Estimated by a model fitted to DFT

Q: What does ML-r²SCAN+rVV10 give for Y2BiO2(103) (I4/mmm) on a ScPd3(110) (Pm-3m) substrate?
A: The work per unit area to separate the interface into two free surfaces is 1.95 J/m².

Task: estimate the ML-r²SCAN+rVV10 result for TiN(100) (Fm-3m) on an AgCd2GaS4(100) (Pmn21) substrate (remark: this method failed a lab check: work of separation).
Answer: work per unit area to separate the interface into two free surfaces 0.88 J/m²

Q: What does ML-r²SCAN+rVV10 give for ZrRh3(110) (Pm-3m) on an YSi2(001) (I41/amd) substrate?
A: The work per unit area to separate the interface into two free surfaces is 5.2 J/m².

Q: What does ML-r²SCAN+rVV10 give for SiTe2(01-11) (P-3m1) on a RuAl(110) (Pm-3m) substrate?
A: The work per unit area to separate the interface into two free surfaces is 2.4 J/m².